Machine-learning estimates, not calculations

When Ce(001) on TaB(101) (CrB structure) is calculated with estimated r2SCAN+rVV10 (remark: this method has passed no lab check, and failed one on pairs that react), the work of separation is 3.4 J m-2.
We ran estimated r2SCAN+rVV10 on I4/mmm MoSi2(101) on F-43m YNiSb(110) (remark: this method failed a lab check: work of separation) and found that its work of separation is 2.35 J m-2.
We ran estimated r2SCAN+rVV10 on a Pt(111)/W2B(101) stack (remark: this method has passed no lab check, and failed one on pairs that react) and found that its work of separation is 5.25 J m-2.
When a tetragonal Ta3B2(100)/cubic Sc3InN(110) stack is calculated with estimated r2SCAN+rVV10, the work of separation is 3.35 J m-2.
We ran estimated r2SCAN+rVV10 on Pn-3m SiC2N4(100) on Fm-3m NaF(100) and found that its work of separation is 0.17 J m-2.
When a rosiaite-type PbSb2O6(11-20)/orthorhombic Sr2Si(100) stack is calculated with estimated r2SCAN+rVV10, the work of separation is 2.2 J m-2.
We ran estimated r2SCAN+rVV10 on a Sb(0001)/Ti-terminated Ti2AlN(0001) stack (remark: this method has passed no lab check, and failed one on pairs that react) and found that its work of separation is 2.84 J m-2.
When a Pd(001)/TiN(110) stack is calculated with estimated r2SCAN+rVV10 (remark: this method has passed no lab check, and failed one on pairs that react), the work of separation is 3.48 J m-2.
We ran estimated r2SCAN+rVV10 on a hexagonal BN(0001)/cubic SrN2O6(111) stack and found that its work of separation is 0.27 J m-2.
We ran estimated r2SCAN+rVV10 on a CuZn(110)/C-terminated W2C(110) stack (remark: this method has passed no lab check, and failed one on pairs that react) and found that its work of separation is 2.65 J m-2.
When a hexagonal BeO(11-20)/rhombohedral AgScO2(01-12) stack is calculated with estimated r2SCAN+rVV10, the work of separation is 1.71 J m-2.
When a fluorite-type PtIn2(111)/trigonal Se(10-10) stack is calculated with estimated r2SCAN+rVV10 (remark: this method failed a lab check: work of separation), the work of separation is 0.8 J m-2.